# Estimates from a network trained on simulations for known or invented materials (not first-principles results)

[ML-r2SCAN+U] TiMnSr2O6 (No. 225): hole effective mass m_h* = 1.8 m_0
[ML-DFT-r2SCAN] Bi2OS2 (No. 129): hole effective mass m_h* = 0.29 m_0
[ML-r2SCAN+U+rVV10] Sc3Ni4Te2O12F (P-1): hole effective mass m_h* = 7 m_0
[ML-DFT-r2SCAN] PuAgPbS3 (No. 11): hole effective mass m_h* = 2.6 m_0
[ML-r2SCAN+rVV10] PdSn3Mg4Cl24 (No. 2): hole effective mass m_h* = 7 m_0
[ML-DFT-r2SCAN] Na5GeO4 (C2): hole effective mass m_h* = 6 m_0
[ML-r2SCAN+rVV10] C16H14N2O3Se (No. 2): hole effective mass m_h* = 8 m_0
[ML-DFT-r2SCAN] Ti3Ac4O12 (No. 148): hole effective mass m_h* = 3.1 m_0
[an ML model of a calculation of effective masses (r2SCAN on HSE06's structure, without spin-orbit coupling)] AlSbO4·H2O (No. 2): avg. m_h* = 4 m_0
[ML-DFT-r2SCAN] ceria (No. 225): hole effective mass m_h* = 1.6 m_0
[ML-DFT-r2SCAN] Na2K2B2P4O15 (No. 2): hole effective mass m_h* = 21 m_0
[ML-r2SCAN+rVV10] Rb6I5Cl (No. 12): hole effective mass m_h* = 3 m_0
[ML-r2SCAN+rVV10, without spin-orbit coupling, averaged at 300 K, over all directions] WAlBiO6 (No. 143): avg. m_h* = 0.8 m_0
[ML-r2SCAN+rVV10] ordered Ba0.625Ca0.375Te (No. 166): hole effective mass m_h* = 0.7 m_0
[ML-r2SCAN+rVV10] VCaBr6 (No. 12): hole effective mass m_h* = 2.3 m_0
[ML-HSE06 with spin-orbit coupling where it matters, averaged at 300 K] zinc silicon arsenide (No. 122): ⟨m_h*⟩ (HSE06) = 0.3 m_0